Calculated results with some random noise added

beta-Ga2O3 (C2/m), C on O's site next to C on O's site; approximate HSE06 (remark: C_O–C_O(+4) may not be converged; the host may rearrange around C_O–C_O(+4)); binding energy for (C_O–C_O)[4+] from C_O[0] + C_O[4+] (positive means attraction) 2.02 eV
zinc-blende GaSb (F-43m), Ga on Sb's site next to Si on Sb's site; approximate HSE06 (remark: Ga_Sb(-1) may not be converged); binding energy for (Ga_Sb–Si_Sb)[2−] from Ga_Sb[−] + Si_Sb[−] (positive means attraction) -0.08 eV
rock-salt MgO, Va_Mg–F_O center; approximate HSE06; binding energy for (F_O–Va_Mg)[−] from F_O[+] + Va_Mg[2−] (positive means attraction) 1.76 eV
ordered Hf₀.₅Zr₀.₅O₂ (#7), Si_Hf–La_Zr center, alloy in an ordered configuration; approximate HSE06 (remark: the host may rearrange around La_Zr–Si_Hf(+1)); binding energy for (La_Zr–Si_Hf)[+] from La_Zr[0] + Si_Hf[+] (positive means attraction) 1.02 eV
wurtzite GaN (#186), P_N–O_N center; approximate HSE06; binding energy for EF = Ev + Eg/2 (positive means attraction) 0.22 eV
cubic InP (#216), Zn_In–Mg_In center; approximate HSE06; binding energy for (Mg_In–Zn_In)[2−] from Mg_In[−] + Zn_In[−] (positive means attraction) -0.17 eV
m-ZrO₂, Y_Zr–Cl_O center; approximate HSE06; binding energy for (Cl_O–Y_Zr)[−] from Cl_O[0] + Y_Zr[−] (positive means attraction) 0.32 eV
alpha-Al₂O₃ (#167), Y_Al–N_O center; approximate HSE06 (remark: the host may rearrange around N_O–Y_Al(+3)); binding energy for (N_O–Y_Al)[3+] from N_O[3+] + Y_Al[0] (positive means attraction) 0.86 eV
wurtzite AlN (#186), Va_N–Ga_Al center; approximate HSE06; binding energy for (Ga_Al–Va_N)[3+] from Ga_Al[0] + Va_N[3+] (positive means attraction) 0.37 eV
rutile SnO₂, Hᵢ–N_O center; approximate HSE06; binding energy for (N_O–Hᵢ)[0] from N_O[−] + Hᵢ[+] (positive means attraction) 1.71 eV
zinc-blende GaAs, Hᵢ–O_As center; approximate HSE06; binding energy for neutral pair from neutral constituents (positive means attraction) 2.65 eV
Si-I, Naᵢ–Au_Si center; approximate HSE06; binding energy for (Au_Si–Naᵢ)[−] from Au_Si[−] + Naᵢ[+] + e⁻ (positive means attraction) 0.62 eV
alpha-quartz SiO₂, B_Si–B_Si center; approximate HSE06; binding energy for (B_Si–B_Si)[2−] from B_Si[−] + B_Si[−] (positive means attraction) -1.4 eV
h-BN (#194), Mg_B–Be_B center; approximate HSE06 (remark: Be_B–Mg_B(-1) has rearranged away from the named sites); binding energy for (Be_B–Mg_B)[−] from Be_B[−] + Mg_B[0] (positive means attraction) 0.71 eV
bixbyite In2O3 (Ia-3), Si on In's site next to a vacancy of In; approximate HSE06; binding energy for neutral pair from neutral constituents (positive means attraction) 1.95 eV
zircon-type HfSiO₄, Y_Hf–N_O center; approximate HSE06; binding energy for (N_O–Y_Hf)[0] from N_O[+] + Y_Hf[−] (positive means attraction) 0.5 eV
ferroelectric orthorhombic HfO₂, Ta_Hf–Si_Hf center; approximate HSE06 (remark: some electrons of Si_Hf–Ta_Hf(-7) may be the host's own; Si_Hf–Ta_Hf(-7) may not be converged; some electrons of Ta_Hf(-5) may be the host's own; Ta_Hf(-5) may not be converged); binding energy for (Si_Hf–Ta_Hf)[7−] from Si_Hf[2−] + Ta_Hf[5−] (positive means attraction) -0.85 eV
β-Si3N4 (P63/m), Hf on Si's site next to a vacancy of Si; approximate HSE06 (remark: Hf_Si–v_Si(-4) may not be converged; Hf_Si–v_Si can rearrange into a lower defect; v_Si(-4) may not be converged; v_Si can rearrange into a lower defect); binding energy for (Hf_Si–Va_Si)[4−] from Hf_Si[0] + Va_Si[4−] (positive means attraction) 2 eV
zincite (ZnO), Va_O–Li_Zn center; approximate HSE06 (remark: Li_Zn probably holds its hole too weakly here); binding energy for EF = Ev + Eg/2 (positive means attraction) 1.43 eV
hexagonal La₂O₃ (#164), Va_O–F_O center; approximate HSE06; binding energy for (F_O–Va_O)[−] from F_O[−] + Va_O[0] (positive means attraction) 0.17 eV
anatase TiO₂ (#141), Hᵢ–N_O center; approximate HSE06; binding energy for n-type limit, EF = Ec (positive means attraction) 0.76 eV
zinc-blende GaP, Zn_Ga–Mg_Ga center; approximate HSE06; binding energy for (Mg_Ga–Zn_Ga)[−] from Mg_Ga[−] + Zn_Ga[−] + h⁺ (positive means attraction) 0.6 eV
zinc-blende CdTe (F-43m), In on Cd's site next to Na on Cd's site; approximate HSE06; binding energy for p-type limit, EF = Ev (positive means attraction) 0.47 eV
4H-SiC, Be_Si–B_Si center; approximate HSE06; binding energy for (B_Si–Be_Si)[−] from B_Si[−] + Be_Si[0] (positive means attraction) 0.65 eV